Estimated by a model fitted to DFT

CaO2(001)/CdZnTe2(001) [zincblende (100)] interface; ML-predicted r²SCAN+rVV10; interface separation energy: 0.4 J/m2
La(111) on TiAl-ended Ti3AlC(001) (antiperovskite structure); ML-predicted r²SCAN+rVV10 (remark: this method has passed no lab check, and failed one on pairs that react); work of interfacial separation per unit area: 2.2 J/m2
Hf5Te4(110)/ZrRu(110) interface; ML-predicted r²SCAN+rVV10; interface separation energy: 2 J/m2
Ac2O3(0001)/MgV2O6(10-1) interface; ML-predicted r²SCAN+rVV10; interface separation energy: 1.5 J/m2
RuGe(100)/Y2Ge2O7(001) interface; ML-predicted r²SCAN+rVV10; interface separation energy: 1.1 J/m2
Ta2C(01-11)/V3S(110) interface; ML-predicted r²SCAN+rVV10; interface separation energy: 3.3 J/m2
Ti3Se4(10-10)/YPt3(110) interface; ML-predicted r²SCAN+rVV10; interface separation energy: 2.5 J/m2
R-3m PtCoO2(0001) on R-3m TlBiS2(0001); ML-predicted r²SCAN+rVV10 (remark: this method failed a lab check: work of separation); interface separation energy: 1.3 J/m2